Estimates, from a fitted model

Columns: ML-estimated static dielectric constant; ML-estimated indentation hardness [GPa]; ML-estimated thermal conductivity [W/(m K)]; ML-estimated Debye temperature [K]
SrSnSi3O9 | 7.3 7.7 2.71 540
AgNbS2O7 | 16.3 3.58 1.39 326
Sr2MnC2O7 | 9.0 2.65 1.66 409
La0.7Gd1.3Zr2O7 (lanthanum gadolinium zirconium oxide) | 32.3 11.0 1.48 504
MgTa2S6 (magnesium tantalum sulfide) | 34.8 2.25 4.65 253
Nd3Ge2BrO8 | 13.1 5.6 2.10 375
Pr2Sc2Ga2O9 (praseodymium scandium gallium oxide) | 16.0 10.6 3.80 498
SrH2Br2O7 | 7.2 1.88 1.08 278